Estimated by a model fitted to DFT

Task: estimate the ML-HSE06 result for Si on O's site next to Sr on Hf's site in HfO2 (space group Pca21) (remark: shallow levels aren't counted).
Answer: (2+/0) charge transition level above the VBM 3.2 eV